LaYTiO5 (P4/mmm) by ML-r²SCAN -> hole mass 1.69 m_e
MgBr2(0001) [P-3m1]/TiH2(112) [I4/mmm] by ML-r2SCAN+rVV10 (remark: this method failed a lab check) -> work of separation 0.35 J/m²
FeNaOCl4 (C2/m) by ML-r2SCAN+rVV10 -> hole mass 2.30 m_e
NdO(NO3) (Pmmn) by ML-r²SCAN -> hole mass 2.47 m_e
Pnma LaAsTe(001) on F-43m BeSe(100) by ML-r2SCAN+rVV10 with HSE06 band edges -> valence offset (film less substrate) 1.17 eV
MgAu2In(011) surface (Pm) by ML-r²SCAN -> adsorption energy of F by r2SCAN -1.47 eV
I4/mmm Ca4Bi2O(001) on Fm-3m CoSi2(111) by ML-r2SCAN+rVV10 (remark: this method failed a lab check) -> work of separation 1.19 J/m²
amorphous Ga12Se88 (at.%) by ML-r2SCAN+rVV10 (remark: a learned potential made the glass) -> Young's modulus 15.3 GPa
amorphous Sb17As31Ga52 by ML-HSE (remark: a learned potential made the glass) -> predicted gap without tail states 1.70 eV
Ru (Im-3m), Ti as a dilute alloying solute by ML-r²SCAN -> heat of solution from its element -1.68 eV
Ag2MgGeO4 (I-4), point defect H_i by ML-r2SCAN with HSE06 band edges (remark: further charges may be stable) -> transition level above valence band (+1/0) 1.92 eV
a-ZrO2/largely disordered Al3Be interface, interfacial oxygen 2 nm⁻² by ML-r²SCAN (remark: a learned potential made the glass) -> unrelaxed work of separation 3.02 J/m²
SrYGa3O7 (Cmm2) by ML-r²SCAN -> electronic permittivity 3.35
amorphous Te oxynitride with 11% N by ML-r2SCAN+rVV10 (remark: a learned potential made the glass) -> formation energy -1.03 eV/atom
La0.5Y0.5Sc0.25In0.75O3/PbSn0.75Zr0.25O3, (001) orientation, at the in-plane lattice constant of Ba0.5Pb0.5HfO3 by an ML model of a dielectric-dependent hybrid+SOC (remark: this method failed a lab check) -> hole barrier from the first layer into the second -0.49 eV
Sr4Bi2N (R-3m) by ML-r2SCAN+rVV10 -> predicted band gap 0.00 eV